Predictions of a model fitted to DFT for materials that may not exist (not simulated directly):

According to ML-r²SCAN+rVV10 with HSE06 band edges, the tetragonal RbAlF₄(100)/cubic CsPbBr₃(110) interface has a barrier height for holes going from the film to the substrate of -5.00 eV.

According to ML-DFT (r2SCAN), Zn₄WNb [F4̄3m, No. 216] has a predicted energy gap of 0.00 eV.

At the ML-DFT (r2SCAN) level, Pt₃Mg₂Sr [P6/mmm, No. 191] shows a predicted energy gap of 0.00 eV.

According to ML-DFT (r2SCAN), Ga₂Ca₃N₄ [Pnnm, No. 58] has an ε_inf of 5.67.

At the ML-DFT (r2SCAN) level, U and Cd on each other's sites in Na4CdU3N8 [R-3m] (charge: 0) shows a swap energy ΔE_swap for two nearby atoms of 1.90 eV.

At the ML-DFT (r2SCAN) level, a (112̄2) slab of Mo₂Sc₃Ge₃ [P6₃/mcm, No. 193] shows an E_vac − E_F of 3.80 eV.

At the ML-DFT (r2SCAN) level, a dilute Ni solute in Pd [Fm3̄m, No. 225] shows an E_sol relative to the pure solute element of 0.03 eV.

At the ML-DFT (r2SCAN) level, Sn₃HfO₈ [P2, No. 3] shows an elastic shear modulus of 89 GPa.

According to ML-DFT-PBEsol, Sn₃Ba₃N₄ [P2₁/c, No. 14] has a ρ(300 K) of 105 uOhm cm.

According to ML-DFT (r2SCAN), amorphous Fe46W46Ta8 (remark: a learned potential made the glass) has an energy of formation of 0.33 eV per atom.

At the ML-r²SCAN+rVV10 with HSE06 band edges level, MoSe₂ monolayer in contact with Zr(101̄0) (remark: this method failed a lab check) shows an n-type SBH of 0.84 eV.

According to ML-RPBE, the (101) surface of SrZnGa [Imm2] has an E_vac − E_F of 2.27 eV.